Rough figures, taken from calculations and perturbed at random

When a complex of substitutional Mg on the Hf site and the S-on-O substitution at nearest-neighbour separation in monoclinic HfO2 (space group P21/c) is calculated with approximate HSE06 (remark: Mg_Hf–S_O(+6) may not be converged; Mg_Hf–S_O(+4) may not be converged), the charge transition level (+6/+4) below the conduction band minimum is 5.37 eV. When substitutional La on the Al sublattice beside F replacing an O atom in α-Al2O3 is calculated with approximate HSE06 (remark: the host may rearrange around F_O–La_Al(+3)), the binding energy (positive if they attract) (F_O(+1) + La_Al(+2) → F_O–La_Al(+3)) is -0.52 eV. When the nearest-neighbour configuration of a single S atom replacing O and Sn on the Ga sublattice in beta-Ga2O3 (space group C2/m) is calculated with approximate HSE06, the energy of the +3/+1 transition above the valence band top is 0.8 eV. We ran approximate HSE06 on a F_i interstitial beside Hf at a Si site in α-quartz SiO2 (remark: the host may rearrange around Hf_Si–F_i(0); Hf_Si–F_i can rearrange into a lower defect) and found that its 0/-1 level below the conduction band minimum is 6.21 eV.